ML-r²SCAN predicts that a single iron impurity atom in copper [Fm-3m, No. 225] has a solution energy relative to the elemental solute of 0.73 eV.

ML-r²SCAN+rVV10 with HSE06 band edges predicts that Pm-3m Ca3PN(110) on Pn-3m Cu2O(110) has a hole barrier from Ca₃PN into Cu₂O of 1.14 eV.

ML-RPBE gives the (110) surface of CsCl-type CuY a RPBE adsorption energy of N of -1.37 eV.

ML-r²SCAN predicts that Nb3Ge on InGaAs2(001) has an interfacial energy γ of 0.35 J m-2.

ML-r²SCAN with HSE06 band edges gives Oᵢ in CoCuO₆V [P2₁, No. 4] (remark: further charges may be stable) a charge-state transition level (0/−) referenced to the VBM of 1.31 eV.

ML-r²SCAN gives B in Ru at 600 K a free energy change per solute atom on segregation from the bulk to grain boundaries of -1.66 eV.

ML-r²SCAN predicts that the Hg–Tl exchange defect in HgScTlY [C222₁, No. 20] (charge: 0) has an E_f (close antisite pair) of 0.01 eV.

ML-r²SCAN predicts that the Cu host with Tl solute at T = 450 K has a free energy change per solute atom on segregation from the bulk to grain boundaries of -0.76 eV.

ML-HSE gives F_O in Al₂CaGeO₆ [P2₁/c, No. 14] (remark: further charges may be stable) a charge-state transition level (+/0) referenced to the VBM of 4.92 eV.

ML-r²SCAN+rVV10 with HSE06 band edges gives a Cu₂ZnSiS₄(010)/LaYO₃(100) junction a hole barrier from Cu₂ZnSiS₄ into LaYO₃ of 1.72 eV.

ML-r²SCAN predicts that LaRhTe [F-43m] (remark: without LO-TO splitting) has a highest phonon wavenumber at q = 0 (without LO–TO splitting) of 148 cm⁻¹.

ML-r²SCAN+rVV10 gives AsRbS₆ [P2₁/m, No. 11] a rigidity modulus of 6.1 GPa.

ML-r²SCAN gives Ba₂O₈PbV₂ [P-1, No. 2] a conduction-band effective mass of 4.6 m_e.

ML-r²SCAN+rVV10 gives the AuAl₂(111)–1L-phosphorene interface a Wad (unrelaxed) of 1.03 J m-2.

ML-r²SCAN predicts that neutral Va_O in GeIr₃O₁₂Rb₂ [R-3m, No. 166] (O-rich chemical potentials) has a formation energy E_f of 0.69 eV.

ML-r²SCAN gives the (10-14) surface of Au₅In₃Mg₆Sr₄ [R3, No. 146] an E_vac − EF of 3.19 eV.

ML-r²SCAN gives the (01-12) surface of CFe₂MgS₂ [P-3m1, No. 164] a specific surface energy of 0.56 J m-2.

ML-r²SCAN gives the (02-21) surface of Cu₃Mg₂Pt [R-3m, No. 166] a specific surface energy of 1.50 J m-2.

ML-r²SCAN+rVV10 gives monolayer PbI2 on Cu(100) a Wad (unrelaxed) of 0.48 J m-2.

ML-r²SCAN+rVV10 with HSE06 band edges predicts that hexagonal GaN(11-20) with an Ag(110) overlayer (remark: this method failed a lab check) has a barrier height ΦBn of 1.08 eV.

ML-r²SCAN with HSE06's shift gives non-crystalline Hf₁₅Nb₁₃.₁Zr₃.₁O₆₈.₈ (remark: a learned potential made the glass; this method failed a lab check) an estimated E_Tauc of 4.33 eV.

ML-r²SCAN+rVV10 gives the (0001) surface of Na₄O₃Sb [R-3m, No. 166] an E_vac − EF of 2.70 eV.

ML-r²SCAN gives Br₃O₂₀P₂Pb₄Tc₄ [Pmn2₁, No. 31] an effective mass (holes) of 10.0 m_e.

ML-r²SCAN predicts that AuCl₆Ge₂Rb [Pa-3, No. 205] has an ε∞ (r2SCAN) of 3.12.